Machine-learning estimates, not calculations

Crystal, Space group, Case, Method, Remark, Result
silicon, -, Mn_i defect directly beside an extra F atom between lattice sites, estimated HSE06, shallow levels aren't counted, thermodynamic +1/0 level above the valence band 0.61 eV
4H-SiC, -, Mn on C moving with a neighbouring V_C [-3], ML-estimated r2SCAN, -, migration enthalpy 4.32 eV
cubic diamond (C), -, W_C substitution paired with a K atom at an interstitial site, ML-estimated HSE06, shallow levels aren't counted, ε(+2/+1) above the valence band maximum 2.28 eV
hexagonal GaN, -, vacancy of N next to interstitial Ga, ML-HSE06, -, "energy lowering upon pairing, v_N(+1) + Ga_i(+1) → v_N–Ga_i(+2) 2.1 eV"
monoclinic HfO2, P21/c, interstitial Mn in the first coordination shell of W at a site normally held by Hf, ML-estimated HSE06, shallow levels aren't counted, distance of the +5/+4 level below the conduction band 4.09 eV
α-quartz SiO2, P3221, Be on Si's site next to Fe on Si's site, ML-HSE06, shallow levels aren't counted, transition level above valence band (-2/-3) 4.96 eV
β-Ga2O3, -, single Cr interstitial in the first coordination shell of one Cu atom in place of a host Ga atom, surrogate HSE06, -, reaction energy gain for Cu_Ga(0) + Cr_i(+2) → Cu_Ga–Cr_i(+2) 1.89 eV
monoclinic ZrO2, -, Si_Zr substitutional defect directly beside the Cd_Zr substitutional defect, ML-HSE06, shallow levels aren't counted, transition level above valence band (+2/+1) 0.18 eV
β-Si3N4, -, Li_Si-S_N complex, ML-estimated HSE06, shallow levels aren't counted, location of ε(+1/0) above the valence band edge 0.69 eV
zinc-blende SiGe, -, "interstitial Ni paired with an extra H atom between lattice sites at nearest-neighbour distance, an ordered alloy", surrogate HSE06, -, binding energy (positive if they attract) (H_i(-1) + Ni_i(0) → H_i–Ni_i(-1)) 0.46 eV
zircon-type HfSiO4, -, Sr_Hf substitutional defect in the first coordination shell of Ge occupying one Si site, surrogate HSE06, -, binding energy of the neutral pair 0.03 eV
θ-Al2O3, C2/m, Cd_Al-Re_Al complex, surrogate HSE06, -, binding energy (positive if they attract) (Cd_Al(-1) + Re_Al(+1) → Cd_Al–Re_Al(0)) 0.65 eV
cuprite Cu2O, -, +1 state of Co atom at an interstitial site, ML-estimated r2SCAN, -, kinetic barrier to long-range diffusion 0.62 eV
diamond-cubic Ge, Fd-3m, In at a Ge site next to O replacing a Ge atom, ML-predicted HSE06, -, "complex binding energy, In_Ge(-1) + O_Ge(+1) → In_Ge–O_Ge(0) 1.41 eV"
wurtzite AlN, -, C substituting N and migrating via a N vacancy in the -2 charge state, ML-HSE06, -, migration barrier 4.8 eV
zinc-blende ZnS, -, Li_Zn with a neighbouring V_Zn in charge state -3, estimated r2SCAN, -, migration enthalpy 1.19 eV